Learned estimates of DFT results for known or invented materials

Formula & Symmetry & Theory & Interband contribution to ε$_{2}$ at 5 eV \\
\hline
W$_{14}$RhCu & Cmmm & ML-r²SCAN & 19.3 \\